NaBr2 (#1) was studied in ML-hybrid DFT (HSE06), where its estimated band-gap energy equals 2.70 eV.

AgGd(CO3)2 (#15) was studied in ML-DFT (r2SCAN), where its ε(0) equals 9.4.